Approximate values from a learned model for possibly hypothetical materials

Formula & Space group & Case & Method & Defect formation energy [eV] \\
\hline
BaErCuSe₃ & Cmcm, no. 63 & neutral Er vacancy, μ_Er at the Er-rich limit & ML-DFT (r2SCAN) & 7.31 \\
ordered Ga₀.₂₅In₀.₇₅N & Pm, no. 6 & neutral N vacancy, μ_N at the N-rich limit & ML-DFT (r2SCAN) & 0.60 \\
In₈B₂N & C2/m, no. 12 & neutral N vacancy, μ_N at the N-rich limit & ML-DFT (r2SCAN) & 1.37 \\
AsVO₄ & C2/m, no. 12 & neutral O vacancy, μ_O at the O-rich limit & ML-DFT (r2SCAN) & 2.51 \\
half-Heusler ZrPdSn & - & neutral Pd vacancy, μ_Pd at the Pd-rich limit & ML-r²SCAN+rVV10 & 2.95 \\
Hf7MoC12 & Pm & neutral C vacancy, C-rich & ML-DFT (r2SCAN) & -0.10 \\
Ca₂Ni₃IrSb₄ & P-4m2, no. 115 & neutral Ni vacancy, μ_Ni at the Ni-rich limit & ML-DFT (r2SCAN) & 0.19 \\
SmIrSb & Pnma, no. 62 & neutral Sb vacancy, μ_Sb at the Sb-rich limit & ML-DFT (r2SCAN) & 3.28 \\
PdSe & P6₃mc, no. 186 & neutral Pd vacancy, μ_Pd at the Pd-rich limit & ML-DFT (r2SCAN) & 1.19 \\
Ca3CdZnAs2Te2 & R3m & neutral Te vacancy, Te-rich & ML-DFT (r2SCAN) & 4.04 \\
Mg3Be4CO2N2 & R-3m & neutral Mg vacancy, Mg-rich & ML-DFT (r2SCAN) & 3.94 \\
K4Rb2Te2Pb3Se4O18 & P-1 & neutral K vacancy, K-rich & ML-DFT (r2SCAN) & 4.72 \\
TiSe₃ & P2₁/m, no. 11 & neutral Se vacancy, μ_Se at the Se-rich limit & ML-DFT (r2SCAN) & 0.31 \\
Ag₂PbSi₃O₉ & P6₃/m, no. 176 & neutral O vacancy, μ_O at the O-rich limit & ML-DFT (r2SCAN) & 3.23 \\
Hf₃ScN & Cmcm, no. 63 & neutral Sc vacancy, μ_Sc at the Sc-rich limit & ML-DFT (r2SCAN) & 2.81 \\
NiGaBe & Cmce, no. 64 & neutral Ni vacancy, μ_Ni at the Ni-rich limit & ML-DFT (r2SCAN) & 1.62 \\
Ba2Ti3O8 & P3121 & neutral O vacancy, O-rich & ML-DFT (r2SCAN) & 5.54 \\
RbY(NH2)4 & C2/c & neutral Rb vacancy, Rb-rich & ML-DFT (r2SCAN) & 3.13 \\
Sc₂SnO & R-3m, no. 166 & neutral O vacancy, μ_O at the O-rich limit & ML-r²SCAN+rVV10 & 6.20 \\
ordered GaSb₀.₅As₀.₅ & P-4m2, no. 115 & neutral Sb vacancy, μ_Sb at the Sb-rich limit & ML-r²SCAN+rVV10 & 2.83 \\
LiSr₄BiTe₃ & P4/nmm, no. 129 & neutral Te vacancy, μ_Te at the Te-rich limit & ML-r²SCAN+rVV10 & 4.57 \\
ZnAl₄P₄S & P3m1, no. 156 & neutral S vacancy, μ_S at the S-rich limit & ML-DFT (r2SCAN) & 4.09 \\
C₁₄H₂₀Br₃IN₂ & C2/c, no. 15 & neutral H vacancy, μ_H at the H-rich limit & ML-r²SCAN+rVV10 & 1.65 \\
LaScPt & I4/mmm, no. 139 & neutral La vacancy, μ_La at the La-rich limit & ML-DFT (r2SCAN) & 2.33 \\